Nb2SnTe4 features an ML-estimated work function of 4.3 eV.